# Values estimated by a neural network for known or invented materials

| Compound | Symmetry | Method | Remark | Result |
|---|---|---|---|---|
| Mg2TeS | #160 | ML-r2SCAN | - | ε∞ (r2SCAN) 4.48 |
| Si(100) [Fd-3m] with a BaAl2Te4(100) [P4/nbm] overlayer, fit 2 | - | ML-r2SCAN+rVV10 | this method failed a lab check | interface separation energy 0.76 J/m² |
| In6PdSc | #123 | ML-r2SCAN | - | shear modulus μ 17.1 GPa |
| Nb4Si3BiSb4 | #129 | ML-LDA | - | predicted E_gap 0.00 eV |
| Si3Zn2Al4 | #12 | ML-r2SCAN | - | predicted E_gap 0.00 eV |
| Ga7Fe16Zr6 | #225 | ML-r2SCAN | - | ρ(300 K) 92 μΩ-cm |
| Ge/In0.375Ga0.625As0.25P0.75 on Ge0.90625Sn0.09375(110) | - | ML-HSE06 + spin-orbit coupling | this method failed a lab check | band offset CBM(In0.375Ga0.625As0.25P0.75) − CBM(Ge) 0.20 eV |
| Pb0.5Sr0.5ZrO3/Sr0.5Ba0.5ZrO3 grown on Ba0.5Pb0.5ZrO3(001) | - | an ML model of a dielectric-dependent hybrid + spin-orbit coupling | this method failed a lab check | band offset VBM(Sr0.5Pb0.5ZrO3) − VBM(Ba0.5Sr0.5ZrO3) 1.07 eV |